Surrogate-model predictions for materials that may not exist (not simulated directly):

At the ML-r²SCAN+rVV10 level, non-crystalline Zn0.65Ca0.24Hf0.11Ox (remark: a learned potential made the glass) shows a mass density ρm of 5.46 g/cm^3.
According to ML-r²SCAN+rVV10, non-crystalline Te0.4Se0.28Hf0.18Sb0.14 (remark: a learned potential made the glass) has a mass density ρm of 6.45 g/cm^3.
According to ML-r²SCAN+rVV10, non-crystalline S0.69Ge0.26Si0.05 (remark: a learned potential made the glass) has a mass density ρm of 2.46 g/cm^3.
According to ML-DFT-r2SCAN, a-Fe0.42Ni0.29P0.23C0.06 (remark: a learned potential made the glass) has a mass density ρm of 7.15 g/cm^3.
At the ML-r²SCAN+rVV10 level, non-crystalline Zr0.65Si0.2La0.15Ox (remark: a learned potential made the glass) shows a mass density ρm of 5.05 g/cm^3.
At the ML-DFT-r2SCAN level, a-Hf0.5Ga0.24B0.14Sc0.12 (remark: a learned potential made the glass) shows a mass density ρm of 10.33 g/cm^3.
According to ML-r²SCAN+rVV10, amorphous Al53La26N14Zr7 oxide (remark: a learned potential made the glass) has a mass density ρm of 4.51 g/cm^3.
According to ML-DFT-r2SCAN, amorphous Fe72Si22B6 (remark: a learned potential made the glass) has a mass density ρm of 6.83 g/cm^3.
According to ML-r²SCAN+rVV10, non-crystalline Sb0.51Te0.32W0.17 (remark: a learned potential made the glass) has a mass density ρm of 6.92 g/cm^3.
At the ML-r²SCAN+rVV10 level, non-crystalline In0.53Ge0.24Ga0.23Ox (remark: a learned potential made the glass) shows a mass density ρm of 5.96 g/cm^3.
At the ML-r²SCAN+rVV10 level, non-crystalline Ta0.58Ti0.19Ge0.13Nb0.1Ox (remark: a learned potential made the glass) shows a mass density ρm of 6.21 g/cm^3.
At the ML-r²SCAN+rVV10 level, amorphous Ni77Nb23 oxide (remark: a learned potential made the glass) shows a mass density ρm of 5.42 g/cm^3.